{"compound": "Be1 O6 Si2 Zn1", "space_group": "C2/c", "method": "ML-r2SCAN", "static dielectric constant": 7.3}
{"compound": "Cu3 K3 S7 Th2", "space_group": "Cmcm", "method": "ML-r2SCAN", "electronic permittivity": 5.48}
{"compound": "ordered MoTe0.5Se1.5", "space_group": "P-6m2", "system": "at a temperature of 300 K", "method": "ML-r2SCAN+rVV10", "isotopically pure lattice thermal conductivity [W/(m K)]": 30.3}
{"compound": "Al2 O3", "space_group": "R-3c", "system": "Fe incorporated on the Al sublattice (Fe_Al)", "method": "ML-PBE0", "remark": "further charges may be stable", "transition level above valence band (+1/0) [eV]": 1.34}
{"compound": "F3 O1 Ta1", "space_group": "Cmcm", "system": "at a temperature of 300 K", "method": "ML-r2SCAN+rVV10", "isotopically pure lattice thermal conductivity [W/(m K)]": 5.8}
{"compound": "As1 La1 Ru1 Se1", "space_group": "P4/nmm", "method": "ML-r2SCAN", "predicted band gap [eV]": 0.00}
{"compound": "a-B0.45Si0.3Ti0.25O1.775", "method": "ML-r2SCAN+rVV10", "remark": "a learned potential made the glass", "Young's modulus [GPa]": 47.9}
{"compound": "Ti dissolved in Ni at 750 K", "method": "ML-r2SCAN", "free energy of segregation to grain boundaries [eV]": -0.39}
{"compound": "Nb(110) on MoN(10−11) (δ-MoN structure)", "method": "ML-r2SCAN+rVV10", "remark": "this method failed a lab check", "work of separation [J/m²]": 4.58}
{"compound": "a-As17Ge4Se79", "method": "ML-r2SCAN+D3", "remark": "a learned potential made the glass", "predicted gap without tail states [eV]": 1.64}
{"compound": "UMn2Ge2", "space_group": "Cmce", "system": "(010) surface", "method": "an ML model of the study of adsorption in HSE06 (starting from r2SCAN's structures)", "adsorption energy of H by HSE06 [eV]": -0.20}
{"compound": "Ba2Pd6AlAs", "space_group": "R-3m", "system": "(0001) surface", "method": "an ML model of the study of adsorption in HSE06+D4 (starting from r2SCAN's structures)", "adsorption energy of OH by HSE06+D4 [eV]": -0.76}